# Predictions of a model fitted to DFT for real and hypothetical materials (not calculations)

Q: What does ML-r2SCAN meta-GGA give for the (001) RbScO3 surface (C2/m, No. 12)?
A: The ionization potential is 2.9 eV.

Task: estimate the ML-r2SCAN+rVV10 result for LaAuSnTe3 (Cmcm).
Answer: energy of formation -0.8 eV per atom

Q: What does ML-r2SCAN+rVV10 give for amorphous Si49Sb23Te28 (at.%) (remark: a learned potential made the glass)?
A: The formation energy is 0.1 eV/atom.

Q: What does ML-r2SCAN meta-GGA give for V(In)^× in AlIn2Fe3O9 (P-1, No. 2) (under indium-rich conditions)?
A: The defect formation energy is 7.4 eV.

Task: estimate the ML-HSE06 hybrid DFT result for the (110) Ac2FeCrO6 surface (P4/mmm, No. 123) (from the bulk band edges).
Answer: ionization potential 6.1 eV

Q: What does ML-r2SCAN meta-GGA give for La2Ti3P (Fmmm)?
A: The estimated band gap is 0.0 eV.

Q: What does ML-r2SCAN+rVV10 give for amorphous Si0.52Ca0.28La0.14Nb0.06O0.89N0.52 (remark: a learned potential made the glass)?
A: The formation energy is -2.5 eV/atom.

Q: What does ML-r2SCAN+rVV10 give for NbN(001) (rock salt structure) with a Cr(110) overlayer (remark: this method failed a lab check)?
A: The work of separation is 2.9 J/m².

Task: estimate the ML-r2SCAN meta-GGA result for amorphous Al2O3–MgO–SiO2 (63.9 mol% Al2O3, 26.2 mol% MgO, 9.8 mol% SiO2) (remark: a learned potential made the glass).
Answer: static dielectric constant 8

Task: estimate the ML-HSE06 hybrid DFT result for XeNO3F (P21/c, No. 14).
Answer: estimated band gap 4.5 eV

Task: estimate the ML-HSE06 hybrid DFT result for Zr(Sc) in Sr2ScGaS5 (Cmc21, No. 36) (remark: further charges may be stable).
Answer: transition level above valence band (+1/0) 2.4 eV

Task: estimate the ML-HSE06+SOC result for Al0.625Ga0.375P0.625Sb0.375/In0.25Al0.75As0.375Sb0.625 (substrate: In0.47Al0.53As(001)) (remark: this method failed a lab check).
Answer: electron barrier from the first layer into the second 0.3 eV

Task: estimate the ML-r2SCAN+rVV10 result for amorphous Si51La30Zr19 oxynitride with 16% N (remark: a learned potential made the glass).
Answer: formation energy -3.0 eV/atom

Q: What does ML-r2SCAN+rVV10 give for amorphous Hf54P34Ag12 oxide (remark: a learned potential made the glass)?
A: The density is 6.5 g/cm³.

Task: estimate the ML-r2SCAN meta-GGA result for Sc6AlIn3Ga2Te18 (P21/m, No. 11).
Answer: bulk modulus 25 GPa

Task: estimate the ML-r2SCAN+rVV10 with HSE06 band edges result for V(Li) in Li2Al2TeSe3 (C2, No. 5) (growth conditions most conducive to defect formation) (remark: further charges may be stable).
Answer: formation energy with Fermi level in mid gap 0.3 eV

Task: estimate the ML-r2SCAN meta-GGA result for Ga3Ir2RuO12 (Imma).
Answer: plasma frequency 1.0 eV

Q: What does ML-r2SCAN+rVV10 give for Ca4Pd3Ag (P-6m2, No. 187)?
A: The shear modulus is 22 GPa.

Task: estimate the ML-r2SCAN meta-GGA result for a single yttrium impurity atom in W (Pm-3n, No. 223).
Answer: heat of solution from its element 2.9 eV

Task: estimate the ML-r2SCAN+rVV10 result for amorphous MgO–SiO2–WO3 (85 mol% MgO, 9 mol% SiO2, 6 mol% WO3) (remark: a learned potential made the glass).
Answer: formation energy -2.9 eV/atom

Q: What does ML-r2SCAN+rVV10 give for CsHf2Br9 (P2/c, No. 13)?
A: The bulk modulus is 14 GPa.

Task: estimate the ML-r2SCAN with HSE06 band edges result for ZnO(10-10) with a Zr5Si3 overlayer (remark: this method failed a lab check).
Answer: electron barrier -0.2 eV

Q: What does ML-HSE06 hybrid DFT give for Ca2CeSnCl8 (Cm, No. 8)?
A: The estimated band gap is 3.2 eV.

Q: What does ML-r2SCAN meta-GGA give for V(C)^× in TiHfC (P3m1, No. 156) (under carbon-rich conditions)?
A: The defect formation energy is 3.0 eV.